Machine-learning estimates, not calculations

* ScPd3(100)/CuPN2(101) stack: estimated r2SCAN+rVV10 (remark: this method failed a lab check: work of separation) work of separation 3.24 J/m²
* Mo3B2(100)/HgCdTe2(100) [zincblende (110)] stack: estimated r2SCAN+rVV10 (remark: this method failed a lab check: work of separation) work of separation 1.95 J/m²
* cubic TaN(100)/YPd3(100) stack: estimated r2SCAN+rVV10 work of separation 2.91 J/m²
* Mo2C(010)/Pd3Te2(010) stack: estimated r2SCAN+rVV10 work of separation 3.04 J/m²
* Y3Ge5(001)/Ni(110) stack: estimated r2SCAN+rVV10 work of separation 3.31 J/m²
* ScPd3(100)/Pd(111) stack: estimated r2SCAN+rVV10 work of separation 4.25 J/m²
* TiSi(001)/Sr2NI(10-14) stack: estimated r2SCAN+rVV10 (remark: this method failed a lab check: work of separation) work of separation 0.93 J/m²
* Fm-3m Pt(100) on Pnma LaRhO3(110): estimated r2SCAN+rVV10 (remark: this method failed a lab check: work of separation) work of separation 2.38 J/m²